Machine-learning estimates, not calculations

Within estimated HSE06, F on O's site next to Fe on Y's site in cubic Y2O3 (Ia-3) is found to have a pair binding energy (neutral pair from neutral constituents, energy released on pairing) of 2.67 eV.
The Cu(i)–Na(i) center in alpha-aluminum oxide was studied in ML-estimated HSE06, where its pair binding energy (Cu(i)^{+3} + Na(i)^{+1} → (Cu(i)–Na(i))^{+4}, energy released on pairing) equals -0.9 eV.
Within estimated HSE06, I on O's site next to interstitial Sc in cubic Sc2O3 (Ia-3) is found to have a pair binding energy (I(O)^{-1} + Sc(i)^{+1} → (I(O)–Sc(i))^{0}, energy released on pairing) of 1.09 eV.
The Fe(Zn)–Be(i) center in sphalerite zinc telluride was studied in ML-estimated HSE06, where its pair binding energy (n-type limit, EF = Ec, energy released on pairing) equals 0.33 eV.
Within ML-predicted HSE06, the C(Si)–Pd(Si) center in diamond cubic silicon (#227) is found to have a pair binding energy (C(Si)^{0} + Pd(Si)^{-1} → (C(Si)–Pd(Si))^{-1}, energy released on pairing) of 0.52 eV.
Within ML-estimated HSE06, C on Mg's site next to N on O's site in MgO (Fm-3m) is found to have a pair binding energy (n-type limit, EF = Ec, energy released on pairing) of 0.8 eV.
Within ML-estimated HSE06, the Mg(Ge)–N(O) center in α-quartz germania (#152) is found to have a pair binding energy (Mg(Ge)^{0} + N(O)^{+1} → (Mg(Ge)–N(O))^{+1}, energy released on pairing) of 3.04 eV.
The Ga(C)–Sn(C) center in diamond (carbon) was studied in surrogate HSE06, where its pair binding energy (neutral pair from neutral constituents, energy released on pairing) equals 0.13 eV.
The Si(N)–Co(i) center in wurtzite aluminum nitride (#186) was studied in ML-HSE06, where its pair binding energy (Si(N)^{-1} + Co(i)^{0} → (Si(N)–Co(i))^{-1}, energy released on pairing) equals 0.76 eV.
The Cu(Hf)–Se(O) center in HfZrO4 (HZO) (#7) (ordered alloy) was studied in ML-HSE06, where its pair binding energy (n-type limit, EF = Ec, energy released on pairing) equals 1 eV.
The O(N)–Cu(i) center in c-boron nitride was studied in surrogate HSE06, where its pair binding energy (O(N)^{+1} + Cu(i)^{+1} → (O(N)–Cu(i))^{+2}, energy released on pairing) equals -1.07 eV.
The Be(Si)–Ga(Si) center in alpha-quartz silica (#154) was studied in estimated HSE06, where its pair binding energy (Be(Si)^{+1} + Ga(Si)^{0} → (Be(Si)–Ga(Si))^{+1}, energy released on pairing) equals 1.42 eV.
The Ba(Hf)–Sr(Hf) center in ferroelectric orthorhombic hafnia was studied in ML-HSE06, where its pair binding energy (neutral pair from neutral constituents, energy released on pairing) equals 1.16 eV.
Within estimated HSE06, the O(N)–Zr(Si) center in beta-silicon nitride is found to have a pair binding energy (O(N)^{-1} + Zr(Si)^{-2} → (O(N)–Zr(Si))^{-3}, energy released on pairing) of 1.49 eV.
Within ML-estimated HSE06, F on O's site next to P on Ga's site in β-Ga2O3 (C2/m) is found to have a pair binding energy (F(O)^{+1} + P(Ga)^{+2} → (F(O)–P(Ga))^{+3}, energy released on pairing) of -0.9 eV.
The Ge(Si)–Mg(C) center in 4H-silicon carbide (#186) was studied in surrogate HSE06, where its pair binding energy (Ge(Si)^{0} + Mg(C)^{-2} → (Ge(Si)–Mg(C))^{-2}, energy released on pairing) equals 0.01 eV.
Within estimated HSE06, the Be(Zn)–Nb(Zn) center in wurtzite zinc oxide (#186) is found to have a pair binding energy (neutral pair from neutral constituents, energy released on pairing) of 0.14 eV.
Within ML-estimated HSE06, Mg on In's site next to a vacancy of As in CuAu-I ordered InGaAs2 (P-4m2) (an ordered alloy) is found to have a pair binding energy (Mg(In)^{-1} + V(As)^{+1} → (Mg(In)–V(As))^{0}, energy released on pairing) of 0.52 eV.
The C(Ga)–Cl(N) center in wurtzite gallium nitride was studied in ML-predicted HSE06, where its pair binding energy (neutral pair from neutral constituents, energy released on pairing) equals 2.25 eV.
Interstitial Fe next to interstitial O in diamond-cubic Ge (Fd-3m) was studied in ML-HSE06, where its pair binding energy (p-type limit, EF = Ev, energy released on pairing) equals 0.41 eV.
Within surrogate HSE06, the W(Sn)–O(i) center in rutile tin dioxide is found to have a pair binding energy (EF = Ev + Eg/2, energy released on pairing) of 0.46 eV.
The As(Zr)–V(Zr) center in monoclinic zirconium dioxide was studied in estimated HSE06, where its pair binding energy (As(Zr)^{+1} + V(Zr)^{-1} → (As(Zr)–V(Zr))^{0}, energy released on pairing) equals 0.85 eV.
The La(Ti)–Cl(i) center in anatase titanium dioxide was studied in ML-HSE06, where its pair binding energy (La(Ti)^{0} + Cl(i)^{+1} → (La(Ti)–Cl(i))^{+1}, energy released on pairing) equals 0.43 eV.
A defect pair of substitutional F on the P site and an interstitial vanadium atom in zincblende gallium phosphide was studied in ML-HSE06, where its pair binding energy (F(P)^{+1} + vanadium(i)^{+1} → (F(P)–vanadium(i))^{+2}, energy released on pairing) equals 0.53 eV.